Estimates from a network trained on simulations for known or invented materials.

We ran ML-r²SCAN on the (301) surface plane of tetragonal SiO2 (silicon(IV) oxide) (I-42d, no. 122) and found that its surface energy is 1.8 J/m². We ran ML-r²SCAN on monoclinic Li3CaAs12Ir4Au3 (P21/m, no. 11) and found that its shear modulus is 53 GPa. We ran ML-r²SCAN on a neutral cobalt vacancy defect in cubic CoMnPd2 (Fm-3m, no. 225) (at the Co-rich extreme) and found that its formation energy is 1.0 eV. We ran ML-r²SCAN on tetragonal AlTi4Si7 (I-4m2, no. 119) and found that its formation energy is -0.6 eV per atom. When orthorhombic Ni2TiZr (Amm2, no. 38) is calculated with ML-r²SCAN, the formation energy is -0.4 eV per atom. We ran ML-r²SCAN on Sc3In on top of Si(110) and found that its interface energy is -0.7 J/m². We ran ML-r²SCAN on monoclinic YLu3Ge12Ir2 (C2, no. 5) and found that its bulk modulus is 99 GPa. When tetragonal Ir3In9Sr10Ba2 (P-42m, no. 111) is calculated with ML-r²SCAN, the shear modulus is 16 GPa.